Machine-learning estimates, not calculations

compound & symmetry & case & theory & remark & result \\
\hline
Ge & - & indium–silicon defect pair (In(Ge)–Si(Ge)) & ML-predicted HSE & - & binding energy Eb (Fermi energy at the conduction band edge, positive if bound) 0 eV \\
sinoite (N2OSi2) & - & rhenium–nitrogen defect pair (Re(Si)–N(i)) & ML-estimated HSE & - & binding energy Eb (Fermi energy at mid-gap, positive if bound) 2.79 eV \\
monoclinic HfO2 & P21/c & F on O's site next to interstitial Cu & estimated HSE & shallow levels aren't counted & (2+/0) transition level above the valence band 4.49 eV \\
MgO & - & beryllium–chlorine defect pair (Be(Mg)–Cl(O)) & ML-HSE & - & binding energy Eb (Fermi energy at the conduction band edge, positive if bound) 1.75 eV \\
HfZrO4 & Pc & Ta on Zr's site next to Ta on Zr's site, an ordered alloy & ML-estimated HSE & - & binding energy Eb (Ta(Zr)^{×} + Ta(Zr)^{×} ⇌ (Ta(Zr)–Ta(Zr))^{×}, positive if bound) 0.2 eV \\
zircon-type HfO4Si & - & migration of the Se(O)–Vac(O) pair, q = 0 & ML-estimated r²SCAN & - & migration barrier 4.07 eV \\
2H-Se2W & - & copper–hafnium defect pair (Cu(W)–Hf(W)) & ML-predicted HSE & - & binding energy Eb (Cu(W)^{×} + Hf(W)′ ⇌ (Cu(W)–Hf(W))′, positive if bound) 0.76 eV \\
CaF2 & Fm-3m & copper–sodium defect pair (Cu(i)–Na(i)) & estimated HSE & - & binding energy Eb (Cu(i)^{••} + Na(i)^{•} ⇌ (Cu(i)–Na(i))^{•••}, positive if bound) -0.69 eV \\
GaSb & - & diffusion of interstitial phosphorus, q = -1 & surrogate HSE & - & migration barrier 0.84 eV \\
monoclinic O2Zr & - & magnesium–phosphorus defect pair (Mg(Zr)–P(Zr)) & ML-HSE & - & binding energy Eb (Mg(Zr)′′ + P(Zr)^{•} ⇌ (Mg(Zr)–P(Zr))′, positive if bound) 0.86 eV \\
bixbyite In2O3 & - & chromium–oxygen defect pair (Cr(i)–O(i)) & surrogate HSE & - & binding energy Eb (Cr(i)^{×} + O(i)^{×} ⇌ (Cr(i)–O(i))^{×}, positive if bound) 2.01 eV \\
β-N4Si3 & P63/m & niobium–manganese defect pair (Nb(Si)–Mn(i)) & surrogate HSE & shallow levels aren't counted & (2−/3−) triple acceptor level above the valence band 5.76 eV \\